According to ML-r2SCAN+U, the (111) facet of cubic Ca2CoTaO6 (Fm-3m) (from the bulk band edges) has an ionization energy of 5.24 eV.

According to ML-hybrid DFT (HSE06), amorphous Sb72La28 oxide (remark: a learned potential made the glass) has a predicted gap with tail states of 3.92 eV.

According to ML-DFT (r2SCAN), CsGa7 (R-3m) has a phonon-limited resistivity at 300 K of 91 μΩ cm.

According to ML-HSE06 + SOC, Si0.875Ge0.125/Si0.25Ge0.6875Sn0.0625 on Si(001) (remark: this method failed a lab check) has a hole barrier from the first layer into the second of -0.81 eV.

At the ML-r2SCAN+rVV10 level, orthorhombic InGaSe3 (Cmc21) shows an electron effective mass of 0.188 electron masses.

At the ML model of the study of adsorption in HSE06+D4 (starting from r2SCAN's structures) level, the (001) facet of orthorhombic Sr2ErAsO6 (Cmm2) shows an adsorption energy of H by HSE06+D4 of -0.07 eV.

At the ML-DFT (r2SCAN) level, the (10-12) facet of hexagonal Ca3ScN3 (P63/mmc) shows a surface energy of 1.06 J/m².

At the ML-hybrid DFT (HSE06) level, tetragonal Ba4Sb2O (I4/mmm) shows a predicted band gap of 1.16 eV.

At the ML-r2SCAN+rVV10 level, amorphous Ge78Nb17Si5 oxide (remark: a learned potential made the glass) shows a formation energy of -1.99 eV/atom.

According to ML-DFT (r2SCAN), MgCd2Br6 (P42/mnm) has an electron effective mass of 0.29 electron masses.

According to ML-r2SCAN+rVV10, amorphous Ti40Zr39S21 oxide (remark: a learned potential made the glass) has a formation energy of -3.14 eV/atom.

According to ML-r2SCAN with HSE06 band edges, OsB2 deposited on InGaAs2 (110) (remark: this method failed a lab check) has an electron barrier of -0.27 eV.

According to ML-r2SCAN+rVV10, amorphous In89Mg11 oxide (remark: a learned potential made the glass) has a formation energy of -1.87 eV/atom.

According to ML-r2SCAN with HSE06's shift, amorphous Sn73Al27 oxide (remark: a learned potential made the glass; this method failed a lab check) has a predicted Tauc gap of 2.62 eV.

At the ML-DFT (r2SCAN) level, monoclinic Sr2GeTe4 (P21/m) shows an electronic permittivity by r2SCAN of 7.81.

At the ML-DFT (r2SCAN) level, trigonal Li4CaO (P3m1) shows a bulk modulus of 22.9 GPa.

According to ML-r2SCAN with HSE06 band edges, F on Se's site in NiSe2 (Pnnm) (remark: further charges may be stable) has a transition level above valence band (0/-1) of 0.58 eV.

At the ML-hybrid DFT (HSE06) level, amorphous Al65Si29Ta6 oxide (remark: a learned potential made the glass) shows a predicted gap with tail states of 5.39 eV.

According to ML-r2SCAN+rVV10, the (102) surface of Hf2SnGeO8 (I-42m) has a surface energy of 1.78 J/m².

At the ML-r2SCAN+rVV10 level, monolayer WSe2 on Au(111) shows a unrelaxed work of separation of 0.62 J/m².

According to ML-DFT (r2SCAN), the amorphous HfO2–crystalline AuTi interface (remark: a learned potential made the glass; this method failed a lab check) has an effective work function of 3.88 eV.

According to ML-hybrid DFT (HSE06), rhombohedral CuVO3 (R-3) has an electronic permittivity of 13.3.

At the ML-r2SCAN+rVV10 level, tetragonal Cs3(SbF6)Te (P4/mbm) shows a formation energy of -2.57 eV per atom.

According to ML-DFT (r2SCAN), amorphous Ba48La23N18Mg11 oxynitride with 41% N (remark: a learned potential made the glass) has a static dielectric constant of 19.8.

According to ML-HSE06 + SOC, the In0.4375Al0.1875Ga0.375As0.25P0.75–InP heterointerface grown on InP(110) (remark: this method failed a lab check) has a hole barrier from the first layer into the second of 0.17 eV.

At the ML-r2SCAN+rVV10 level, amorphous H89Al11 oxide (remark: a learned potential made the glass) shows a Young's modulus of 57 GPa.

At the ML-DFT (r2SCAN) level, the (103) surface of Al2Os (I4/mmm) shows a surface energy of 2.27 J/m².

According to ML-DFT (r2SCAN), orthorhombic Ba5Ga3Cu6Ge5 (Cmmm) has a shear modulus of 26.4 GPa.

At the ML-DFT (r2SCAN) level, hexagonal Al3Fe13Bi2Pd12 (P-62m) shows a bulk modulus of 141 GPa.

At the ML-r2SCAN+rVV10 level, the Ti3C2Cl2/1L MoSSe (S side down) junction shows a unrelaxed work of separation of 0.29 J/m².

At the ML-DFT (r2SCAN) level, cubic BaIrBi (F-43m) shows a phonon-limited resistivity at 300 K of 100 μΩ cm.

According to ML-DFT (r2SCAN), the (1-20) facet of triclinic C26H29HgNO3 (P1) has a surface energy of 0.05 J/m².